Q: What does ML-r2SCAN and r2SCAN+rVV10 give for BaNa2MgBr6 (space group P1)?
A: The optical dielectric constant is 2.96.

Q: What does ML-HSE06+D3 give for W$_3$Cd$_2$MgSe$_9$ (space group P1)?
A: The predicted VBM–CBM gap is 1.44 eV.